ML estimates for materials that may not exist.

| formula | space group | system | method | specific surface energy [J m-2] |
|---|---|---|---|---|
| Sr2PtIn2P3(10-10) slab | No. 187 | - | ML-DFT (r2SCAN) | 0.80 |
| Ra2Sb2O7(110) slab | No. 2 | - | ML-DFT (r2SCAN) | 0.49 |
| CoRh2Pd(01-18) slab | No. 160 | - | ML-DFT (r2SCAN) | 2.07 |
| chalcocyanite (copper sulphate) | - | (112) surface | ML-DFT (r2SCAN) | 0.51 |